C8H14N2O9Sr (space group C2/c), (100) surface, from the bulk band edges; ML-r2SCAN+rVV10; E_vac − E_VBM: 6.03 eV
orthorhombic Cs3CuTeS9(311) surface (space group Cmce, No. 64), from the bulk band edges; ML-r2SCAN+rVV10; E_vac − E_VBM: 4.48 eV